Formula; Space group; Functional; Formation energy [eV atom⁻¹]
ZnIn4Ag3; P63/mmc; ML-DFT-r2SCAN; 0.01